AuNi/amorphous hafnium oxide, interfacial oxygen 2 nm⁻² by ML-r²SCAN (remark: a learned potential made the glass; this method failed a lab check) -> eWF 5.15 eV
Cs4FeW3O12 (Cc, no. 9) by ML-r2SCAN+U (remark: without LO-TO splitting) -> top zone-centre optical mode 967 cm^-1
Ba6Nb20Al30Ir3 (I4/mmm, no. 139) by ML-r²SCAN -> bulk elastic modulus 79 GPa
amorphous Hf76Si16Zr8 oxide by ML-r2SCAN+rVV10 (remark: a learned potential made the glass) -> Young modulus 134 GPa
Ba15CaTe8O40 (P1, no. 1), (321) surface, from the bulk band edges by ML-r²SCAN -> valence band maximum below the vacuum level 4.91 eV
WSb2O6 (P21, no. 4), (001) surface by ML-r²SCAN -> valence band maximum below the vacuum level 6.79 eV
SrCa2Zn4 (Immm, no. 71), neutral Zn vacancy, Zn-rich by ML-r²SCAN -> energy of formation 0.66 eV
arsenopyrite (FeAsS), Li interstitial defect by ML-r2SCAN with HSE06 band edges (remark: further charges may be stable) -> (0/+) CTL above the VBM 1.27 eV
Ta2Ir2SnSb (I-42d), (110) surface by ML-r2SCAN+rVV10 -> workfunction 4.46 eV
AgP7H8C7I (P-1, no. 2) by ML-r2SCAN+rVV10 -> hole effective mass 4.0 m_e
Zr3AuC (Cmcm, no. 63), (011) surface by ML-r²SCAN -> surface formation energy 1.89 J m-2
MgFe2Sn2HgF12 (Cc) by ML-r2SCAN+U -> hole effective mass 23.9 m_e
crystalline Tc on amorphous Al2O3 with 4.5 O/nm² between them by ML-r²SCAN (remark: a learned potential made the glass) -> work per unit area to separate the interface without relaxation 1.71 J m-2
amorphous Ge9Si8S43Te40 by ML-HSE (remark: a learned potential made the glass) -> predicted gap without tail states 1.82 eV
Rb2Be3Se4 (P-1, no. 2) by ML-r²SCAN -> hole effective mass 1.26 m_e
CdNi3XeO8 (R-3m, no. 166), (01-15) surface, from the bulk band edges by ML-r2SCAN+U -> valence band maximum below the vacuum level 6.31 eV